compound; method; remark; work of separation [J/m²]
Ti (0001) on a BaSO4 (001) substrate; ML-r2SCAN+rVV10; this method failed a lab check; 1.08